{"compound": "Ge (111)/SnSe₂ (0001) heterostructure", "method": "ML-r2SCAN+rVV10 with HSE06 band edges", "valence offset (film less substrate) [eV]": 0.83}